A fitted model's guesses (not calculations).

Q: What does ML-r²SCAN give for Ga2Ru3Sc2 in C2/m?
A: The estimated energy gap is 0.00 eV.